Estimated by a model fitted to DFT

| crystal | method | remark | ideal work of separation [J/m²] |
|---|---|---|---|
| cubic Ta(110) with a hexagonal NbN(10-10) overlayer | ML-estimated r2SCAN+rVV10 | - | 4.38 |
| cubic Ca3BiN(110) with a cubic Cs(110) overlayer | ML-estimated r2SCAN+rVV10 | this method failed a lab check: work of separation | 0.3 |
| P42/mnm IrO2(110) on P63/mmc Co(10-10) | ML-estimated r2SCAN+rVV10 | - | 2.68 |
| R-3m Bi2Se3(0001) on R-3m Sb2Te2Se(0001) | ML-estimated r2SCAN+rVV10 | - | 0.32 |
| P42/mnm TiO2(100) on Pna21 BeSiN2(010) | ML-estimated r2SCAN+rVV10 | - | 1.34 |
| cubic KMgF3(100) with a hexagonal CuAlO2(10-10) overlayer | ML-estimated r2SCAN+rVV10 | - | 0.49 |
| cubic MgPd(111) with a cubic InTe(111) overlayer | ML-estimated r2SCAN+rVV10 | - | 2.32 |
| hexagonal AlB2(0001) with a cubic Ag(111) overlayer | ML-estimated r2SCAN+rVV10 | - | 2.55 |
| cubic Ag2O(110) with a tetragonal ZrH2(112) overlayer | ML-estimated r2SCAN+rVV10 | this method failed a lab check: work of separation | 3.98 |
| cubic Si(100) with a rhombohedral RbLaO2(0001) overlayer | ML-estimated r2SCAN+rVV10 | - | 0.57 |
| orthorhombic SrNbO3(100) with a cubic NbIr3(100) overlayer | ML-estimated r2SCAN+rVV10 | - | 3.38 |
| rhombohedral GeTe(11-20) with an orthorhombic GeS(100) overlayer | ML-estimated r2SCAN+rVV10 | - | 0.39 |
| P-421c Pd4Se(100) on R-3c InF3(01-12) | ML-estimated r2SCAN+rVV10 | this method failed a lab check: work of separation | 0.99 |
| hexagonal NbB2(11-20) with a cubic ZrN(100) overlayer | ML-estimated r2SCAN+rVV10 | - | 3.28 |
| rhombohedral Ba3Nb2O8(01-12) with a hexagonal Nb4AlC3(0001) overlayer | ML-estimated r2SCAN+rVV10 | this method failed a lab check: work of separation | 1.15 |
| cubic HoN(100) with a hexagonal YB2(10-11) overlayer | ML-estimated r2SCAN+rVV10 | this method failed a lab check: work of separation | 1.93 |
| P63/mmc PdTe(0001) on Fm-3m YH2(110) | ML-estimated r2SCAN+rVV10 | - | 2.41 |
| tetragonal MgH2(110) with a cubic HfIr3(100) overlayer | ML-estimated r2SCAN+rVV10 | this method failed a lab check: work of separation | 3.04 |
| rhombohedral MoB2(01-12) with a hexagonal MoP(0001) overlayer | ML-estimated r2SCAN+rVV10 | - | 4.71 |
| cubic Ar(100) with a hexagonal MoSe2(0001) overlayer | ML-estimated r2SCAN+rVV10 | - | 0.15 |
| P6/mmm CoSn(0001) on Pm-3m TbMg(100) | ML-estimated r2SCAN+rVV10 | - | 3.39 |
| Ce(001) deposited on MgO(001) | ML-estimated r2SCAN+rVV10 | this method failed a lab check: a work of adhesion's change between two substrates | 0.77 |
| hexagonal PdTe(10-11) with a hexagonal Ru(10-10) overlayer | ML-estimated r2SCAN+rVV10 | - | 2.87 |
| P63/mmc Ti3SiC2(0001) on Fm-3m VH2(111) | ML-estimated r2SCAN+rVV10 | - | 4.53 |